Cs6MgTl6Sn6 (R-3)
functional: ML-r2SCAN
total infrared absorption intensity: 1273 km/mol

BiHfIO<sub>6</sub> (No. 5)
functional: ML-r2SCAN
ionic dielectric constant: 25